Estimates, from a fitted model

The room-temperature ML-estimated average atomic volume in RbUSeO6 is 17.67 Å³. NpPSe4 shows an ML-estimated volume per atom of around 26.4 Å³ per atom. Under ambient conditions, Cs2U2WO10 has an ML-estimated volume per atom of 17.6 Å³. Among its properties, UIn5Ni has an ML-estimated volume per atom of 21.6 Å³/atom.